ML estimates (not first-principles results).

We ran ML-r2SCAN+U on a (110) slab of BaLaCoO4 in I4mm, No. 107 (from the bulk band edges) and found that its ionization potential is 5.08 eV.

When the (010) surface of KBa16Cu15O24 in Cm (from the bulk band edges) is calculated with ML-r²SCAN, the ionization potential is 2.95 eV.

We ran ML-HSE on a (101) slab of SrBiO(BO3) in Pnma, No. 62 (from the bulk band edges) and found that its ionization potential is 6.54 eV.

When the (131) surface of Ag5SbSe4 in Cmc21 (from the bulk band edges) is calculated with ML-HSE, the ionization potential is 5.67 eV.

We ran ML-r²SCAN on the (10-12) surface of RaNb4O11 in P6322 (from the bulk band edges) and found that its ionization potential is 6.74 eV.

When a (010) slab of PdPt4S5 in Cccm, No. 66 (from the bulk band edges) is calculated with ML-HSE, the ionization potential is 6.33 eV.

When a (110) slab of ZnGeP2 in P-4b2, No. 117 (from the bulk band edges) is calculated with ML-r²SCAN, the ionization potential is 5.28 eV.

We ran ML-r²SCAN on the (10-10) surface of Ca3Nd2TeO9 in P-3c1 (from the bulk band edges) (remark: 4f levels left out) and found that its ionization potential is 4.77 eV.

We ran ML-r2SCAN+rVV10 on the (0001) surface of K2BaMo2O8 in R3m (from the bulk band edges) and found that its ionization potential is 5.84 eV.

When a (10-1) slab of RbO3 in P21, No. 4 (from the bulk band edges) is calculated with ML-r²SCAN, the ionization potential is 5.06 eV.

When a (211) slab of Pb2MgO3 in Pnma, No. 62 (from the bulk band edges) is calculated with ML-r²SCAN, the ionization potential is 5.08 eV.

When the (010) surface of MgBeO2 in Pna21 (from the bulk band edges) is calculated with ML-HSE, the ionization potential is 7.06 eV.

When a (201) slab of Sr3TaN3 in C2, No. 5 (from the bulk band edges) is calculated with ML-r²SCAN, the ionization potential is 2.62 eV.

When the (100) surface of LaAgMgTeO6 in P21 (from the bulk band edges) is calculated with ML-HSE, the ionization potential is 6.71 eV.

We ran ML-r²SCAN on a (111) slab of Cs2PtC2 in P4/mnc, No. 128 (from the bulk band edges) and found that its ionization potential is 2.55 eV.

We ran ML-HSE on a (011) slab of RbBeH3 in P21/c, No. 14 (from the bulk band edges) and found that its ionization potential is 5.66 eV.

We ran ML-HSE on a (10-2) slab of Na3Ta3CuSbO12 in Pm, No. 6 (from the bulk band edges) and found that its ionization potential is 5.64 eV.

We ran ML-r²SCAN on a (11-21) slab of W7Se6S8 in P-62c, No. 190 (from the bulk band edges) and found that its ionization potential is 5.17 eV.

When a (100) slab of K5V10O27F in Pm, No. 6 (from the bulk band edges) is calculated with ML-HSE, the ionization potential is 7.10 eV.

When a (01-11) slab of Ba3CeNp2O9 in P-3m1, No. 164 (from the bulk band edges) is calculated with ML-r²SCAN, the ionization potential is 2.50 eV.

We ran ML-HSE on a (001) slab of CsTmHgTe3 in Cmcm, No. 63 (from the bulk band edges) (remark: 4f levels left out) and found that its ionization potential is 4.60 eV.

We ran ML-r2SCAN+U on a (001) slab of Ba6Y3Co3Cu3O19 in P21, No. 4 (from the bulk band edges) and found that its ionization potential is 4.53 eV.

We ran ML-r2SCAN+rVV10 on the (100) surface of Li2CuSb in F-43m (from the bulk band edges) and found that its ionization potential is 2.86 eV.

When a (100) slab of PO(AsO4) in Pnma, No. 62 (from the bulk band edges) is calculated with ML-HSE, the ionization potential is 10.85 eV.